Surrogate-model predictions

ML-HSE06 predicts that the Sn-on-La substitution as a nearest neighbour of interstitial H in hexagonal La2O3 (remark: shallow levels aren't counted) has a E(+2/0) − E_VBM of 3.06 eV.
estimated HSE06 predicts that C on the O sublattice adjacent to a single Co interstitial in bixbyite In2O3 (remark: shallow levels aren't counted) has a transition level above valence band (+3/+1) of 2.08 eV.